A machine-learned model estimated all of the following values to approximate the stated functional; they are not calculations or measurements. Some random noise has been added.

The table lists the ML-r²SCAN separation energy per unit area (after relaxation, impurity kept on the side that minimizes the energy) for copper(001) bonded to magnesium carbonate (10$\bar{1}$4) with a sheet density of 1.2e15 boron atoms per cm² in between (remark: not checked against measurements) as 0.2 J/m^2.
Method: ML-r²SCAN; property: relaxed adhesion energy (work per area to split the interface, minimized over which surface keeps the impurity); structure: a film of hafnium(0001) on baddeleyite-type hafnium oxide (111) with hydrogen at 4.1 atoms per nm² at the interface (remark: not checked against measurements); value: about 1.6 J/m^2.
The table lists the ML-r²SCAN relaxed work of separation (cost per unit area of detaching the film, with the impurity on the more favourable face) for a film of copper(111) on TiSi-terminated pentatitanium trisilicide (10$\bar{1}$1) with zirconium at an areal density of 5.7 nm^-2 at the interface (remark: not checked against measurements) as 2.8 J/m^2.
The work of separation that ML-r²SCAN assigns to cerium(001)/tantalum disilicide (10$\bar{1}$1) with 9.9e14 atoms/cm² of boron between film and substrate (remark: not checked against measurements) is 2.80 J/m^2.
The ML-r²SCAN relaxed work of separation (cost per unit area of detaching the film, with the impurity on the more favourable face) for the vanadium(110)/magnesium aluminate (001) junction incorporating sulfur at 7.7 atoms per nm² (remark: not checked against measurements) is about 0.21 J/m^2.
With the ML-r²SCAN functional, the relaxed film-substrate work of separation for palladium(111) deposited over boron impurities at 3.5e14 cm⁻² on PtCoO$_{2}$(11$\bar{2}$0) (remark: not checked against measurements) works out to 2.5 J/m^2.
For the titanium(0001)/aluminum fluoride (10$\bar{1}$0) interface after the addition of nitrogen at 2/3 monolayer coverage (remark: not checked against measurements), ML-r²SCAN gives the relaxed interfacial work of separation as 1.41 J/m^2.
Note that the ML-r²SCAN interfacial work of separation (both surfaces relaxed, impurity retained by the one that binds it more strongly) for Al$_{3}$Sc(111)/tungsten disilicide (001) with phosphorus at an areal density of 8.5 nm^-2 between film and substrate (remark: not checked against measurements) is about 1.27 J/m^2.
Method: ML-r²SCAN; property: interfacial work of separation; structure: the nickel(111)/potassium tantalate (110) interface after the addition of chlorine impurities at 1.1e15 cm⁻² (remark: not checked against measurements); value: 0.0 J/m^2.
